Neural-network predictions for real and hypothetical materials:

According to ML-r²SCAN, V4BiBe9 intermetallic (Cmmm, #65) has a cohesive energy of 4.01 eV/atom. At the ML-r²SCAN level, TiTaNbO4N2 (P-1) (at 300 K) shows a median lifetime of heat-carrying phonons of 10.1 ps. At the ML-r²SCAN level, Li2B6O9F2 (Cc, #9) shows a spacing of the two lowest CBs of 0.76 eV. According to ML-r²SCAN, Li5Ir4 (I-4) has a cohesive energy Ec including the spin-orbit interaction of 3.94 eV/atom.